Surrogate-model predictions

{"formula": "cubic BN", "case": "Hf substituting for B next to a Fe_i interstitial", "xc": "estimated HSE06", "energy lowering upon pairing, Hf_B(-1) + Fe_i(0) → Hf_B–Fe_i(-1) [eV]": 1.97}
{"formula": "4H-SiC", "sg": "P63mc", "case": "substitutional Sc on the Si site as a nearest neighbour of substitutional Cl on the Si site", "xc": "ML-HSE06", "binding energy with pair and constituents neutral [eV]": 2.63}
{"formula": "monoclinic ZrO2", "sg": "P21/c", "case": "1NN complex of the Nb-on-Zr substitution with the Mn_Zr substitutional defect", "xc": "ML-HSE06", "remark": "shallow levels aren't counted", "transition level above valence band (-1/-2) [eV]": 4.22}
{"formula": "InGaZnO4", "sg": "P2/m", "case": "Mn_Ga substitution paired with a Zn_O substitution, an ordered alloy", "xc": "ML-HSE06", "remark": "shallow levels aren't counted", "0/-1 level relative to the VBM [eV]": 2.65}